Estimates, from a fitted model

For each compound: ML-estimated formation enthalpy [eV/at.]; ML-estimated Debye temperature θ_D [kelvins]
Sr3SbBiO3: -2.3, 233
NbAsO5: -2.1, 444
Rb2Zn3Sb6Se13: -0.54, 168
Rh4Si: -0.38, 363
MgAl2Ag: -0.11, 345
HoBrO: -3.3, 234
CrAs2: -0.22, 431
Mg2Te11: -0.28, 157
Hf0.08Zr0.92Br3.23: -1.6, 146
PtRh3: -0.02, 419
Pt2TiGa: -0.76, 221
Mg(OH)Br: -1.9, 329
K2PtF4: -2.3, 233
RbIBr2: -1.1, 108
BAg9O6: -0.53, 172
YbCu3: -0.16, 239
EuRh0.2Ir1.8: -0.57, 216
TiBiF7: -3.0, 274
ErSb3: -0.60, 192
Pt4SO10: -0.75, 321
Ba3Ti2PbO9: -3.0, 419
Ag2MnGeO4: -1.3, 252
HfSnS4 [Pbcn]: -1.1, 235
Ni2Ge: -0.31, 339